In(101) in contact with TiSi$_{2}$(010) (C54 type); ML-r2SCAN+rVV10 (remark: this method failed a lab check); work of separation: 1.59 J/m²
CuPd(110) in contact with α-MoB-structured WB(110); ML-r2SCAN+rVV10 (remark: this method failed a lab check); work of separation: 3.66 J/m²
Ru(0001) in contact with rock salt-structured KBr(110); ML-r2SCAN+rVV10 (remark: this method failed a lab check); work of separation: 0.58 J/m²
Al(001) in contact with Al-terminated 312 MAX-structured Ti$_{3}$AlC$_{2}$(0001); ML-r2SCAN+rVV10 (remark: this method failed a lab check); work of separation: 2.26 J/m²
Mg(0001) in contact with rock salt-structured SrO(001); ML-r2SCAN+rVV10 (remark: this method failed a lab check); work of separation: 0.61 J/m²
Os(0001) in contact with thortveitite-structured Y$_{2}$Si$_{2}$O$_{7}$(111); ML-r2SCAN+rVV10 (remark: this method failed a lab check); work of separation: 1.16 J/m²
Sr(111) on ZrN(001) (rock salt structure); ML-r2SCAN+rVV10 (remark: this method failed a lab check); work of separation: 1.06 J/m²
Sn(100) in contact with anti-CdI2-structured Nb$_{2}$C(01$\bar{1}$1); ML-r2SCAN+rVV10 (remark: this method failed a lab check); work of separation: 2.36 J/m²
Pb(001) in contact with CuAl2-structured Mo$_{2}$B(101); ML-r2SCAN+rVV10 (remark: this method failed a lab check); work of separation: 2.30 J/m²
Ni(001) in contact with B-type pentoxide-structured Ta$_{2}$O$_{5}$(111); ML-r2SCAN+rVV10 (remark: this method failed a lab check); work of separation: 1.49 J/m²
RuAl(110) in contact with rutile-structured SnO$_{2}$(110); ML-r2SCAN+rVV10 (remark: this method failed a lab check); work of separation: 1.99 J/m²
W(110) in contact with FeSi-structured RhSi(001); ML-r2SCAN+rVV10 (remark: this method failed a lab check); work of separation: 4.37 J/m²